{"formula": "La₃CrZn₂", "sg": "Cmmm", "xc": "ML-r2SCAN", "predicted band gap [eV]": 0.00}
{"formula": "junction between β-Al₁.₅In₀.₂₅Ga₀.₂₅O₃ and β-AlInₓGa₁₋ₓO₃ (x = 0.25), pseudomorphic on β-Ga₂O₃(2̄01)", "xc": "an ML model of a dielectric-dependent hybrid + SOC", "remark": "this method failed a lab check", "E_v(first layer) - E_v(second layer) [eV]": -0.14}
{"formula": "interface between crystalline NiHf and amorphous HfO₂", "xc": "ML-r2SCAN", "remark": "a learned potential made the glass; this method failed a lab check", "metal gate effective work function [eV]": 3.62}
{"formula": "MnGa₂SeS₃", "sg": "P1", "xc": "ML-r2SCAN", "formation energy from the elements [eV/atom]": -0.88}
{"formula": "HfPtNi₆", "sg": "P6₃/mmc", "xc": "ML-r²SCAN, from the Fermi surface", "average plasma frequency [eV]": 3.28}
{"formula": "PtSr₂Al₆", "sg": "R3", "xc": "ML-r2SCAN", "formation energy from the elements [eV/atom]": -0.46}
{"formula": "ScNb₃₁N₃₂", "sg": "Pm3̄m", "xc": "ML-r2SCAN", "Drude plasma frequency [eV]": 7.50}
{"formula": "amorphous Ti72Al28", "xc": "ML-r2SCAN", "remark": "a learned potential made the glass", "density [g/cm3]": 4.12}